## TiSeO3(11-20) slab (space group R3c)
ML-RPBE results
O adsorption energy (RPBE): 1.76 eV

## AlMnO3(11-20) slab (space group P6_3cm)
ML-RPBE results
O adsorption energy (RPBE): 2.34 eV

## indium triphosphide(0001) slab (space group R-3m)
ML-DFT (r2SCAN) results
r²SCAN adsorption energy of O: 0.29 eV

## Y4PtCd(110) slab (space group F-43m)
ML-RPBE results
N adsorption energy (RPBE): -2.55 eV